Estimated by a model fitted to DFT

PrHg (100) (Pm$\bar{3}$m) on ZnFe$_{2}$O$_{4}$ (100) (Fd$\bar{3}$m); estimated r2SCAN+rVV10 (remark: this method failed a lab check: work of separation); work of separation 3.89 J/m²
Mo (110) on a SrF$_{2}$ (111) substrate; estimated r2SCAN+rVV10 (remark: this method failed a lab check: a work of adhesion's change between two substrates); work of separation 0.58 J/m²
ScB$_{12}$ (100) (Fm$\bar{3}$m) on IrO$_{2}$ (100) (P4$_{2}$/mnm); estimated r2SCAN+rVV10; work of separation 3.79 J/m²
Pt (111) on a TiB (210) substrate; estimated r2SCAN+rVV10 (remark: this method has passed no lab check, and failed one on pairs that react); work of separation 5.37 J/m²
Cu$_{3}$Al (100) (Pmmn) on ZrB$_{12}$ (111) (Fm$\bar{3}$m); estimated r2SCAN+rVV10; work of separation 4.13 J/m²
Mg$_{2}$PN$_{3}$ (100) (Cmc2$_{1}$) on La$_{4}$Ti$_{3}$O$_{12}$ (01$\bar{1}$2) (R$\bar{3}$); estimated r2SCAN+rVV10; work of separation 1.68 J/m²
Ti (0001) on a rutile-type TiO$_{2}$ (101) substrate; estimated r2SCAN+rVV10 (remark: this method failed a lab check: a work of adhesion's change between two substrates); work of separation 3.54 J/m²
TiSi (210) (Pnma) on Hf$_{2}$Te (100) (C2/m); estimated r2SCAN+rVV10; work of separation 1.91 J/m²
P4/mmm CuAu(110) on P42/mnm Ti2N(110); estimated r2SCAN+rVV10; work of separation 3.64 J/m²
Cd (0001) (P6$_{3}$/mmc) on Pt$_{2}$Si$_{3}$ (0001) (P6$_{3}$/mmc); estimated r2SCAN+rVV10; work of separation 1.68 J/m²
Pt$_{2}$Si (100) (I4/mmm) on ZnFe$_{2}$O$_{4}$ (100) (Fd$\bar{3}$m); estimated r2SCAN+rVV10 (remark: this method failed a lab check: work of separation); work of separation 1.9 J/m²
Pt$_{2}$Si (100) (I4/mmm) on P$_{2}$O$_{5}$ (100) (Pnma); estimated r2SCAN+rVV10 (remark: this method failed a lab check: work of separation); work of separation 0.23 J/m²
Ti (10$\bar{1}$0) (P6$_{3}$/mmc) on HfH$_{2}$ (112) (I4/mmm); estimated r2SCAN+rVV10; work of separation 3.38 J/m²
Ta$_{2}$C (10$\bar{1}$0) (P$\bar{3}$m1) on CoSi$_{2}$ (111) (Fm$\bar{3}$m); estimated r2SCAN+rVV10; work of separation 4.75 J/m²
Cu$_{3}$Ge (100) (Pmmn) on CaAl$_{4}$O$_{7}$ (100) (C2/c); estimated r2SCAN+rVV10 (remark: this method failed a lab check: work of separation); work of separation 0.66 J/m²
Sr$_{3}$Ti$_{2}$O$_{7}$ (001) (I4/mmm) on AlP (100) (F$\bar{4}$3m); estimated r2SCAN+rVV10; work of separation 1.71 J/m²